Li5 P3 Ti1 (space group C2/c) was studied in ML-r2SCAN, where its estimated band gap equals 1.0 eV.

Na₂HTaTe₃·5H₂O (space group Pmn2₁) was studied in ML-r²SCAN and r²SCAN+rVV10, where its static permittivity equals 7.